Estimates, from a fitted model

For each compound: ML-estimated electron effective mass [m₀]; ML-estimated shear modulus [gigapascals]; ML-estimated band gap energy [eV]
Sr3N2 is 0.258 27.1 0.99
Ca1.15Ga1.7Sn0.15S3.96O0.04 is 0.474 21.4 3.33
BiSeCl is 0.382 12.7 1.52
Zn3Ca2Ba3Te8O24 is 2.30 24.1 3.76
Fe2BeS4 is 1.65 29.0 0.67
Cu1.45In1.1Sn0.45O3.84N0.16 is 0.65 57 2.28
La0.3Ce0.7SI is 5.6 20.2 2.22
AlCs3S3 is 0.52 7.8 3.85
Ag5KO3 is 0.87 13.8 1.62
Si0.8Ge0.2C is 0.416 188 2.84
Ag15SbTe7Cl4 is 0.261 9.4 1.20
Pb0.6Sn0.4Se is 0.055 26.6 0.10
BiN is 0.140 50 0.41
HgK3GeAs3 is 0.255 11.2 1.13
Sr0.9La0.1PbO3 is 0.53 52 2.06
tetragonal Yb2CdTe4 (I-4, #82) is 1.13 13.8 1.09
K6Ge2Se7 is 0.99 8.2 2.44
Ag2TeW3O12 is 2.30 27.3 3.22
BeGeAs2 is 0.352 55 1.44
KCdP (P63/mmc) is 0.102 21.9 1.11
Sm0.99Lu0.01Tl9Te6 is 0.147 14.9 0.47
Mg1.1Hg1.9P2 is 0.139 23.2 0.70
AgGa5S8 is 0.262 23.4 2.89
AgRb4AsSe4 is 0.72 8.2 2.05
Pb0.99Eu0.01Te is 0.055 23.2 0.33
ordered KTe0.5Se1.5 is 0.85 7.2 1.79
LiTi2V3O12 is 2.86 43.1 2.43
Fe2HgO4 is 3.82 42.2 1.73
TeO is 0.361 24.0 2.18
orthorhombic SnBa2 (Pnma, #62) is 0.261 10.8 0.65
orthorhombic B1.94Ni0.06O3 (Cmc2_1, #36) is 21.7 74 5.13
BAs0.97Bi0.03 is 0.375 122 1.69